Learned estimates of DFT results for real and hypothetical materials (not calculations).

Calculations on the La$_{0.5}$Y$_{0.5}$Ga$_{0.25}$Sc$_{0.75}$O$_{3}$/NaTa$_{x}$Nb$_{1-x}$O$_{3}$ (x = 0.5) heterojunction, coherently strained to (001)-oriented BaSnO$_{3}$ with an ML model of a dielectric-dependent hybrid with spin–orbit coupling (remark: this method failed a lab check) yield a valence band step from NaTa$_{0.5}$Nb$_{0.5}$O$_{3}$ to La$_{0.5}$Y$_{0.5}$Ga$_{0.25}$Sc$_{0.75}$O$_{3}$ of -0.22 eV.
With an ML model of a dielectric-dependent hybrid with spin–orbit coupling, we obtain for the CaZr$_{x}$Hf$_{1-x}$O$_{3}$ (x = 0.25)/BaHf$_{x}$Ti$_{1-x}$O$_{3}$ (x = 0.25) heterojunction, coherently strained to (001)-oriented Ba$_{0.5}$Pb$_{0.5}$TiO$_{3}$ (remark: this method failed a lab check) a valence band step from BaHf$_{0.25}$Ti$_{0.75}$O$_{3}$ to CaZr$_{0.25}$Hf$_{0.75}$O$_{3}$ of -0.45 eV.
With an ML model of a dielectric-dependent hybrid with spin–orbit coupling, we obtain for NaTaO3/La0.5Bi0.5LuO3 on GdScO3(001) (remark: this method failed a lab check) a valence band step from La$_{0.5}$Bi$_{0.5}$LuO$_{3}$ to NaTaO$_{3}$ of -1.12 eV.
Calculations on K0.5Ag0.5NbO3/PbTiO3 on KNb0.75Sb0.25O3(001) with an ML model of a dielectric-dependent hybrid with spin–orbit coupling (remark: this method failed a lab check) yield a valence band step from PbTiO$_{3}$ to K$_{0.5}$Ag$_{0.5}$NbO$_{3}$ of -0.73 eV.
Calculations on the β-Al$_{0.5}$In$_{0.25}$Ga$_{1.25}$O$_{3}$/β-Al$_{x}$In$_{1-x}$GaO$_{3}$ (x = 0.75) heterojunction, coherently strained to (010)-oriented β-Ga$_{2}$O$_{3}$ with an ML model of a dielectric-dependent hybrid with spin–orbit coupling (remark: this method failed a lab check) yield a valence band step from β-Al$_{0.75}$In$_{0.25}$GaO$_{3}$ to β-Al$_{0.5}$In$_{0.25}$Ga$_{1.25}$O$_{3}$ of 0.08 eV.
With an ML model of a dielectric-dependent hybrid with spin–orbit coupling, we obtain for the β-Al$_{x}$In$_{1-x}$GaO$_{3}$ (x = 0.5)/β-Al$_{x}$In$_{1-x}$GaO$_{3}$ (x = 0.75) heterojunction, coherently strained to (010)-oriented β-Ga$_{2}$O$_{3}$ (remark: this method failed a lab check) a valence band step from β-Al$_{0.75}$In$_{0.25}$GaO$_{3}$ to β-Al$_{0.5}$In$_{0.5}$GaO$_{3}$ of 0.20 eV.
Calculations on the β-Ga$_{2}$O$_{3}$/β-(Al$_{x}$Ga$_{1-x}$)$_{2}$O$_{3}$ (x = 0.125) heterojunction, coherently strained to ($\bar{2}$01)-oriented β-Al$_{1.5}$Ga$_{0.5}$O$_{3}$ with an ML model of a dielectric-dependent hybrid with spin–orbit coupling (remark: this method failed a lab check) yield a valence band step from β-Al$_{0.25}$Ga$_{1.75}$O$_{3}$ to β-Ga$_{2}$O$_{3}$ of 0.03 eV.
With an ML model of a dielectric-dependent hybrid with spin–orbit coupling, we obtain for the β-(Al$_{x}$Ga$_{1-x}$)$_{2}$O$_{3}$ (x = 0.625)/β-(Al$_{x}$Ga$_{1-x}$)$_{2}$O$_{3}$ (x = 0.375) heterojunction, coherently strained to ($\bar{2}$01)-oriented β-Ga$_{2}$O$_{3}$ (remark: this method failed a lab check) a valence band step from β-Al$_{0.75}$Ga$_{1.25}$O$_{3}$ to β-Al$_{1.25}$Ga$_{0.75}$O$_{3}$ of -0.16 eV.
Calculations on the SrTiO$_{3}$/SrHf$_{x}$Ge$_{1-x}$O$_{3}$ (x = 0.5) heterojunction, coherently strained to (001)-oriented SrHfO$_{3}$ with an ML model of a dielectric-dependent hybrid with spin–orbit coupling (remark: this method failed a lab check) yield a valence band step from SrHf$_{0.5}$Ge$_{0.5}$O$_{3}$ to SrTiO$_{3}$ of 0.83 eV.
Calculations on KTa0.5Sb0.5O3/Sr0.5Pb0.5TiO3 on KTaO3(001) with an ML model of a dielectric-dependent hybrid with spin–orbit coupling (remark: this method failed a lab check) yield a valence band step from Sr$_{0.5}$Pb$_{0.5}$TiO$_{3}$ to KTa$_{0.5}$Sb$_{0.5}$O$_{3}$ of -1.43 eV.
With an ML model of a dielectric-dependent hybrid with spin–orbit coupling, we obtain for the Ba$_{x}$Pb$_{1-x}$SnO$_{3}$ (x = 0.5)/SrTiO$_{3}$ heterojunction, coherently strained to (001)-oriented Ba$_{0.5}$Ca$_{0.5}$Hf$_{0.75}$Ge$_{0.25}$O$_{3}$ (remark: this method failed a lab check) a valence band step from SrTiO$_{3}$ to Ba$_{0.5}$Pb$_{0.5}$SnO$_{3}$ of -0.32 eV.
Calculations on the Ca$_{0.5}$Pb$_{0.5}$Zr$_{0.75}$Sn$_{0.25}$O$_{3}$/BaTi$_{x}$Ge$_{1-x}$O$_{3}$ (x = 0.25) heterojunction, coherently strained to (001)-oriented AgNbO$_{3}$ with an ML model of a dielectric-dependent hybrid with spin–orbit coupling (remark: this method failed a lab check) yield a valence band step from BaTi$_{0.25}$Ge$_{0.75}$O$_{3}$ to Ca$_{0.5}$Pb$_{0.5}$Zr$_{0.75}$Sn$_{0.25}$O$_{3}$ of 1.04 eV.
With an ML model of a dielectric-dependent hybrid with spin–orbit coupling, we obtain for the KTa$_{x}$Sb$_{1-x}$O$_{3}$ (x = 0.5)/PbSnO$_{3}$ heterojunction, coherently strained to (001)-oriented CaZr$_{0.75}$Ti$_{0.25}$O$_{3}$ (remark: this method failed a lab check) a valence band step from PbSnO$_{3}$ to KTa$_{0.5}$Sb$_{0.5}$O$_{3}$ of -1.06 eV.
Calculations on the β-(In$_{x}$Ga$_{1-x}$)$_{2}$O$_{3}$ (x = 0.125)/β-Al$_{0.75}$In$_{0.5}$Ga$_{0.75}$O$_{3}$ heterojunction, coherently strained to ($\bar{2}$01)-oriented β-Al$_{1.5}$In$_{0.25}$Ga$_{0.25}$O$_{3}$ with an ML model of a dielectric-dependent hybrid with spin–orbit coupling (remark: this method failed a lab check) yield a valence band step from β-Al$_{0.75}$In$_{0.5}$Ga$_{0.75}$O$_{3}$ to β-In$_{0.25}$Ga$_{1.75}$O$_{3}$ of -0.17 eV.
With an ML model of a dielectric-dependent hybrid with spin–orbit coupling, we obtain for a PbTiO₃/BiAl₀.₂₅Sc₀.₇₅O₃ heterostructure, (001) orientation, at the in-plane lattice constant of SrTiO₃ (remark: this method failed a lab check) a valence band step from BiAl$_{0.25}$Sc$_{0.75}$O$_{3}$ to PbTiO$_{3}$ of 0.17 eV.
Calculations on Ca0.5Pb0.5SnO3/BaSnO3 on GdScO3(001) with an ML model of a dielectric-dependent hybrid with spin–orbit coupling (remark: this method failed a lab check) yield a valence band step from BaSnO$_{3}$ to Ca$_{0.5}$Pb$_{0.5}$SnO$_{3}$ of 1.40 eV.
With an ML model of a dielectric-dependent hybrid with spin–orbit coupling, we obtain for the PbTiO$_{3}$/SrZr$_{x}$Ti$_{1-x}$O$_{3}$ (x = 0.25) heterojunction, coherently strained to (001)-oriented PbTiO$_{3}$ (remark: this method failed a lab check) a valence band step from SrZr$_{0.25}$Ti$_{0.75}$O$_{3}$ to PbTiO$_{3}$ of 1.14 eV.
Calculations on the LaGa$_{x}$Sc$_{1-x}$O$_{3}$ (x = 0.75)/Ba$_{x}$Pb$_{1-x}$SnO$_{3}$ (x = 0.5) heterojunction, coherently strained to (001)-oriented K$_{0.5}$Ag$_{0.5}$TaO$_{3}$ with an ML model of a dielectric-dependent hybrid with spin–orbit coupling (remark: this method failed a lab check) yield a valence band step from Ba$_{0.5}$Pb$_{0.5}$SnO$_{3}$ to LaGa$_{0.75}$Sc$_{0.25}$O$_{3}$ of -0.11 eV.
With an ML model of a dielectric-dependent hybrid with spin–orbit coupling, we obtain for the KTaO$_{3}$/Ca$_{x}$Pb$_{1-x}$SnO$_{3}$ (x = 0.5) heterojunction, coherently strained to (001)-oriented Ba$_{0.5}$Pb$_{0.5}$TiO$_{3}$ (remark: this method failed a lab check) a valence band step from Ca$_{0.5}$Pb$_{0.5}$SnO$_{3}$ to KTaO$_{3}$ of -0.87 eV.
With an ML model of a dielectric-dependent hybrid with spin–orbit coupling, we obtain for the β-Al$_{0.75}$In$_{0.5}$Ga$_{0.75}$O$_{3}$/β-AlIn$_{x}$Ga$_{1-x}$O$_{3}$ (x = 0.25) heterojunction, coherently strained to (001)-oriented β-AlGaO$_{3}$ (remark: this method failed a lab check) a valence band step from β-AlIn$_{0.25}$Ga$_{0.75}$O$_{3}$ to β-Al$_{0.75}$In$_{0.5}$Ga$_{0.75}$O$_{3}$ of 0.30 eV.
With an ML model of a dielectric-dependent hybrid with spin–orbit coupling, we obtain for the LaGaO$_{3}$/LaScO$_{3}$ heterojunction, coherently strained to (001)-oriented SrSnO$_{3}$ (remark: this method failed a lab check) a valence band step from LaScO$_{3}$ to LaGaO$_{3}$ of 0.06 eV.
Calculations on the β-AlIn$_{x}$Ga$_{1-x}$O$_{3}$ (x = 0.5)/β-AlGaO$_{3}$ heterojunction, coherently strained to (010)-oriented β-Ga$_{2}$O$_{3}$ with an ML model of a dielectric-dependent hybrid with spin–orbit coupling (remark: this method failed a lab check) yield a valence band step from β-AlGaO$_{3}$ to β-AlIn$_{0.5}$Ga$_{0.5}$O$_{3}$ of -0.04 eV.
With an ML model of a dielectric-dependent hybrid with spin–orbit coupling, we obtain for the BiLuO$_{3}$/Sr$_{x}$Pb$_{1-x}$ZrO$_{3}$ (x = 0.5) heterojunction, coherently strained to (001)-oriented La$_{0.5}$Bi$_{0.5}$InO$_{3}$ (remark: this method failed a lab check) a valence band step from Sr$_{0.5}$Pb$_{0.5}$ZrO$_{3}$ to BiLuO$_{3}$ of 0.09 eV.
Calculations on the AgNbO$_{3}$/KTa$_{x}$Nb$_{1-x}$O$_{3}$ (x = 0.5) heterojunction, coherently strained to (001)-oriented K$_{0.5}$Ag$_{0.5}$NbO$_{3}$ with an ML model of a dielectric-dependent hybrid with spin–orbit coupling (remark: this method failed a lab check) yield a valence band step from KTa$_{0.5}$Nb$_{0.5}$O$_{3}$ to AgNbO$_{3}$ of 0.78 eV.